Machine-learning estimates, not calculations

## 4H-SiC, nearest-neighbor pair of a Cr interstitial and Al on the Si site
ML-HSE06 results
binding energy for E_F pinned at mid-gap: 0.86 eV